Formula & Space group & Case & Functional & Remark & Result \\
\hline
β-Zr$_{2}$N$_{2}$S(0001)/zircon-type HfSiO$_{4}$(100) stack & - & - & ML-r²SCAN+rVV10 & this method failed a lab check & interfacial work of separation 1.29 J/m2 \\
amorphous Al$_{0.73}$Y$_{0.27}$O$_{1.5}$ & - & - & ML-r²SCAN & a learned potential made the glass & static dielectric constant 11.2 \\
NaZr2(PO4)3 & R-3c & - & ML-HSE & - & optical permittivity ε$_{opt}$ 2.71 \\
Bi$_{2}$Sm$_{4}$Ca$_{9}$Te$_{6}$S$_{12}$ & C2/m & (201) face, from the bulk band edges & ML-r²SCAN+rVV10 & 4f levels left out & ionization energy 5.19 eV \\
AlGaAs (Al content 25%)/InGaAs (In content 37.5%) interface (substrate: Si$_{0.125}$Ge$_{0.875}$(110)) & - & - & ML-HSE06 with spin–orbit coupling & this method failed a lab check & VBO (first layer relative to the second layer) -0.34 eV \\
Nb2RuIr & P4/mmm & - & ML-r²SCAN & - & ΔE$_{f}$ -0.41 eV/atom \\
LaCo$_{3}$Zn$_{2}$ intermetallic & P6/mmm & - & ML-r²SCAN & - & predicted band gap E$_{g}$ 0.00 eV \\
yttrium gallium nitride Y$_{4}$GaN$_{5}$ & Pca2$_{1}$ & - & ML-HSE & - & predicted band gap E$_{g}$ 1.34 eV \\
rubidium copper sulfide RbCuS$_{4}$ & P2$_{1}$2$_{1}$2$_{1}$ & - & ML-r²SCAN & - & ε$_{∞}$ (r2SCAN) 5.03 \\
chalcopyrite CaGeN$_{2}$(100)/hexagonal WSe$_{2}$(0001) stack & - & - & ML-r²SCAN+rVV10 & this method failed a lab check & interfacial work of separation 0.39 J/m2 \\
Mg$_{8}$Ag$_{2}$Bi intermetallic & C2/m & - & ML-r²SCAN & - & ΔE$_{f}$ -0.09 eV/atom \\
Hf & P6$_{3}$/mmc & dilute-limit V incorporation & ML-r²SCAN & - & E$_{sol}$ relative to the pure solute element 0.61 eV \\